Every entry in this file is a machine-learned estimate of what the listed functional would return, not a calculated or measured result. Some random noise has been added.

Method: estimated hybrid DFT (HSE06); property: total binding energy (neutral cluster relative to all its separate neutral parts, positive if bound); structure: a cluster of two Al and one Se substituted next to a vacancy in silicon-I; value: 5.3 eV.
[estimated hybrid DFT (HSE06)] The Eb (> 0 is attractive) for neutral pair from neutral constituents for the B_Ge–B_i pair in zincblende SiGe (modeled as an ordered alloy) is 2.3 eV.
We consider a vacancy decorated with one As on adjacent substitutional sites in diamond-cubic Ge (Fd-3m) after capturing the Fe_i defect (remark: all defects neutral), for which the estimated hybrid DFT (HSE06) binding energy of the added interstitial is about 3.8 eV.
We consider a Mn–Zn defect pair (Mn_i–Zn_Si) in zinc blende Si0.5Ge0.5 (F-43m, modeled as an ordered alloy), for which the estimated hybrid DFT (HSE06) binding energy (positive if they attract) (between neutral defects) is 1.75 eV.
Estimated hybrid DFT (HSE06) complex binding energy for neutral pair from neutral constituents (positive = bound) for a nearest-neighbor Sr_Si–Li_i pair in zinc-blende Si0.5Ge0.5 (F-43m, an ordered alloy): 2.1 eV.
The binding energy (neutral defects, > 0 is attractive) for the Na_Si-Ru_Si associate in Si-I, according to estimated hybrid DFT (HSE06), is 1.49 eV.
Estimated hybrid DFT (HSE06) | S on Si's site next to interstitial Co in zinc-blende SiGe (F-43m, an ordered alloy) | binding energy (positive if they attract) (between neutral defects) | 1.20 eV
For reference, the estimated hybrid DFT (HSE06) complex binding energy (energy released on pairing) for neutral defects for the N_Ge–Cr_i complex in diamond-cubic Ge is 3.1 eV.
If estimated hybrid DFT (HSE06) is used for the (W(i) + Hf(Ge)) complex in diamond-cubic Ge, the resulting association energy for neutral pair from neutral constituents (positive if bound) is 1.17 eV.
Our estimated hybrid DFT (HSE06) estimate of the total neutral-cluster binding energy for a vacancy whose nearest neighbours include two C and two Zn in Si-I is 4.2 eV.
For reference, the estimated hybrid DFT (HSE06) binding energy E_b (neutral pair from neutral constituents, positive if bound) for a C–W defect pair (C_Ge–W_Ge) in diamond-cubic Ge (Fd-3m, No. 227) is 1.2 eV.
The entry for a defect pair of a Cu substitutional and the Cu interstitial (Cu(Ge)–Cu(i)) in diamond-cubic Ge records the estimated hybrid DFT (HSE06) pair binding energy (isolated defects minus complex) for neutral defects as 1.55 eV.
